crystal; symmetry; theory; result
SrBeIBr3; P21; ML-r2SCAN+rVV10; effective hole mass 2.44 m_0
Ba2Nb2O7; P-42m; ML-r²SCAN; effective hole mass 3.09 m_0
Sr2GaNbO6; P21/c; ML-r²SCAN; effective hole mass 2.52 m_0
RbTl3VS5; I-43m; ML-r2SCAN+rVV10; effective hole mass 1.51 m_0
Cu3W2O8(OH)2; P-1; ML-r²SCAN; effective hole mass 9.8 m_0
W2NiRuSb2; I-42d; ML-r²SCAN; effective hole mass 0.92 m_0
RbTlCdBr6; P312; ML-r2SCAN+rVV10; effective hole mass 6.4 m_0
NaAgY2O4; P63/mmc; ML-r2SCAN+rVV10, without spin-orbit coupling, averaged at 300 K, over all directions; average hole effective mass 3.6 m_0